Estimates, from a fitted model

For each compound: ML-estimated shear modulus [GPa]; ML-estimated thermal conductivity k [W/(m K)]
ZnLiF3 [Pm-3m] 40 4.14
ZrBr2.4N0.7 12 1.70
Si0.97Fe0.03O1.972H0.016 44 5.3
Zr3Y5As12Pd16 [P-62m] 41 4.80
Fe0.99Ni0.01 79 79
Ba0.92Ni4Sb8.1Sn3.9 [Im-3] 43 14.1
Ba0.92Ni4S9.81Sn2.19 33 1.42
HfAl2S5 36 2.13
Li0.94Ag0.06GaSe2 [I-42d] 19 3.14
RbBaNiCl5 10 0.96
La3Pd3Zn 17 7.2
La3GaTe6 22 0.80
Ho0.95Ta0.05 26 7.8
molybdenum monocarbide (MoC) 240 130
DyTi 27 13.0
CdTiNi2Al2 65 18.3
SrZn(GeO3)2 49 2.82
TiAl2Ir14 180 35.2
Sm2CaAl2O7 110 3.26
Fe0.9Ni0.1 68 54
VCoNi 90 29.6
Nb2.29Ge1.71 100 10.1
MnFeNi [Fm-3m] 58 48.8
Ti2PdC 72 19.5
BaSm2Rh2O7 67 2.22
Cu1.058Ni0.092Fe1.7Sn0.15O4 64 5.1
BaGe2Ir2 49 18.7
Fe2VGa0.4As0.6 [Fm-3m] 80 7.9
HfIr2 [Fd-3m] 130 11.3
YbSi2O2 [I4/mmm] 57 4.74
Cu2PdB2 66 34.9
Zr2.08Ni2Sn0.92 66 14.0